Properties predicted by machine learning for possibly hypothetical materials (not calculations):

When tetragonal Be2Si8C9 (P-4m2, no. 115) is calculated with ML-r²SCAN, the static dielectric constant is 10.2.